# Surrogate-model predictions (not calculations)

[ML-r²SCAN] SnScLi in #216, at 300 K: κL (isotopically pure) = 14 W/m-K
[ML-r²SCAN] AgSrAs in #2: isotropic average of the lattice thermal conductivity tensor at 300 K without isotopic disorder (phonon Boltzmann equation, r2SCAN meta-GGA) = 1.3 W/m-K
[ML-r²SCAN] SrMgAs4O12 in Pm: isotropic average of the lattice thermal conductivity tensor at 300 K without isotopic disorder (phonon Boltzmann equation, r2SCAN meta-GGA) = 2.2 W/m-K
[ML-r2SCAN+rVV10] Bi3SbS6 in #166, at 300 K: κL (isotopically pure) = 1.5 W/m-K
[ML-r2SCAN+rVV10] Sr2In2SeS4 in P21/c, at 300 K: κL (isotopically pure) = 1.3 W/m-K
[ML-r²SCAN] SrLaCrRuO6 in P2, at 300 K: κL (isotopically pure) = 5 W/m-K
[ML-r²SCAN] Mg14CuSrO16 in #1, at 300 K: κL (isotopically pure) = 6 W/m-K
[ML-r2SCAN+rVV10] GdO(NO3) in Aem2, at 300 K: κL (isotopically pure) = 1.9 W/m-K
[ML-r²SCAN] Hg2GeS4 in #121: isotropic average of the lattice thermal conductivity tensor at 300 K without isotopic disorder (phonon Boltzmann equation, r2SCAN meta-GGA) = 0.7 W/m-K
[ML-r2SCAN+rVV10] Bi2CdSiS4 in Pmn21: isotropic average of the lattice thermal conductivity tensor at 300 K without isotopic disorder (phonon Boltzmann equation, r2SCAN meta-GGA) = 1.2 W/m-K
[ML-r²SCAN] Zn2MgN2 in #164, at 300 K: κL (isotopically pure) = 4 W/m-K
[ML-r2SCAN+U] KMn4TeO10 in C2/m, at 300 K: κL (isotopically pure) = 6 W/m-K